Machine-learning estimates, not calculations

## I41/amd ThCl4(001) on F-43m TiNiSn(100)
ML-predicted r2SCAN+rVV10 results
separation work: 0.8 J m-2